Approximate values from a learned model for materials that may not exist (not first-principles results)

Be8 Br1 H17 N2 (space group P2₁) | ML-r2SCAN+rVV10 shifted to the HSE06 gap | estimated onset–gap separation (E_onset − E_gap): 0.211 eV